Si0.90625Ge0.09375/Si0.78125Ge0.21875 on InP(001) | ML-HSE06 + SOC (remark: this method failed a lab check) | VBO (first layer relative to the second layer): -0.05 eV